Surrogate-model predictions

Crystal	Theory	Remark	Work of separation W_sep [J m-2]
film of hexagonal YCu₅(0001) on rhombohedral ZnSnF₆(011̄2)	surrogate r2SCAN+rVV10	this method failed a lab check: work of separation	1.43
film of rhombohedral Ca₂AsI(0001) on rhombohedral LiNbO₃(112̄0)	surrogate r2SCAN+rVV10	-	0.29